Surrogate-model predictions

According to surrogate r2SCAN+rVV10, NiSb2(101) (Pnnm) on CoSn(0001) (P6/mmm) has a work per unit area to separate the interface into two free surfaces of 2.31 J m⁻². According to surrogate r2SCAN+rVV10, YGe(010) (Cmcm) on TiB2(10-11) (P6/mmm) has a work per unit area to separate the interface into two free surfaces of 2.69 J m⁻². According to surrogate r2SCAN+rVV10, P4/nmm PrOBr(001) on P42/mbc PdSe(001) has a work per unit area to separate the interface into two free surfaces of 0.38 J m⁻². At the surrogate r2SCAN+rVV10 level, TaTe2(20-1) (C2/m) on CuAl2(211) (I4/mcm) shows a work per unit area to separate the interface into two free surfaces of 0.84 J m⁻².